Estimates, from a fitted model

Does anyone have the ML-estimated melting temperature T_m of SrLu2O4 handy?
It's 3400 K.
Does anyone have the ML-estimated melting temperature T_m of Cs0.68Rb1.32 handy?
It's 320 K.
Does anyone have the ML-estimated melting temperature T_m of KCu2Br3 handy?
It's 480 K.